Crystal & Functional & Remark & Mass per unit volume [g/cc] \\
\hline
non-crystalline Ge$_{92}$Sb$_8$ & ML-r2SCAN+rVV10 & a learned potential made the glass & 5.4 \\
non-crystalline ZnO-HfO$_2$-SnO$_2$-GeO$_2$ (14 mol% HfO$_2$, 9 mol% SnO$_2$ and 8 mol% GeO$_2$, balance ZnO) & ML-r2SCAN+rVV10 & a learned potential made the glass & 6.3 \\
non-crystalline Te$_{75}$S$_{12}$Si$_9$Ge$_4$ & ML-r2SCAN+rVV10 & a learned potential made the glass & 5.0 \\
non-crystalline Al$_{0.67}$Si$_{0.26}$Hf$_{0.07}$O$_{0.67}$N$_{0.67}$ & ML-r2SCAN+rVV10 & a learned potential made the glass & 3.7 \\
non-crystalline K$_2$O-SiO$_2$-Y$_2$O$_3$ (33.3 mol% SiO$_2$ and 12.5 mol% Y$_2$O$_3$, balance K$_2$O) & ML-r2SCAN+rVV10 & a learned potential made the glass & 3.2 \\
amorphous Si84Zr9Hf7 oxide & ML-r2SCAN+rVV10 & a learned potential made the glass & 2.8 \\
a-Zr$_{80}$P$_{11}$Si$_9$ & ML-r²SCAN & a learned potential made the glass & 6.2 \\
amorphous Al54Lu34Ti12 oxide & ML-r2SCAN+rVV10 & a learned potential made the glass & 5.6 \\